# Machine-learning estimates for possibly hypothetical materials (not first-principles results)

With ML-r²SCAN+rVV10, we obtain for ScRhZn4 (F-43m) a shear modulus G of 85 GPa.

Calculations on Si4Pd3Pt9 (Pm-3m) with ML-r2SCAN meta-GGA yield a shear modulus G of 65 GPa.

Calculations on Rb4U3SnO12 (Im-3m) with ML-r2SCAN meta-GGA yield a shear modulus G of 65 GPa.

With ML-r2SCAN meta-GGA, we obtain for TaCo3B2 (Pa-3) a shear modulus G of 156 GPa.

Calculations on Dy3Nb3Ni4Sn4 (Immm) with ML-r2SCAN meta-GGA yield a shear modulus G of 60 GPa.

With ML-r2SCAN meta-GGA, we obtain for Nb3B (P4_2/n) a shear modulus G of 79 GPa.

With ML-r2SCAN meta-GGA, we obtain for LiBiCl4 (P2_1/c) a shear modulus G of 9 GPa.

With ML-r2SCAN meta-GGA, we obtain for AgGaMo2O8 (P-1) a shear modulus G of 28 GPa.

With ML-r2SCAN meta-GGA, we obtain for BaY6Mg2Cu5Rh14 (P-1) a shear modulus G of 47 GPa.

With ML-DFT-LDA, we obtain for CeFe3CoGe (P-1) a shear modulus G of 61 GPa.

Calculations on HfTa3(PO4)6 (P1) with ML-r²SCAN+U yield a shear modulus G of 38 GPa.

With ML-DFT (PBEsol), we obtain for Mn5As2 (R-3m) a shear modulus G of 72 GPa.

With ML-r2SCAN meta-GGA, we obtain for Si16Zr8SbO4(PO4)7 (P1) a shear modulus G of 33 GPa.

Calculations on ordered TiPtGaIn0.5Al0.5 (P-4m2) with ML-r2SCAN meta-GGA yield a shear modulus G of 51 GPa.

With ML-r2SCAN meta-GGA, we obtain for LiYCl4 (Cccm) a shear modulus G of 11 GPa.

With ML-r2SCAN meta-GGA, we obtain for Mn2ZnPSCl (Cc) a shear modulus G of 15 GPa.